Compound, Theory, Interface energy E_int [J/m^2]
β-Ga2O3 (010)–VIr3 interface, ML-DFT (r2SCAN), 2.27
Pt3Ga on ZnS(001), ML-DFT (r2SCAN), 1.06
ScNiGa2 on ZnO(000-1), ML-DFT (r2SCAN), -3.28
InAlAs2 (110)–RhTe interface, ML-DFT (r2SCAN), 0.36
"ScNi2Ga on Si(001), with segregated Cl", ML-DFT (r2SCAN), -0.10
AlN (000-1)–TaAl3 interface, ML-DFT (r2SCAN), 1.88
β-Ga2O3 (001)–ZrIr3 interface, ML-DFT (r2SCAN), 0.89
LaRu2 on ZnTe(110), ML-DFT (r2SCAN), -1.17
"Si (111)–ScPd3 interface, with segregated Pd", ML-DFT (r2SCAN), -0.20
AlN (0001)–ScAg interface, ML-DFT (r2SCAN), 1.10
GaN (10-10)–V2B3 interface, ML-DFT (r2SCAN), 2.44
GaP (100)–TaNi3 interface, ML-DFT (r2SCAN), 0.86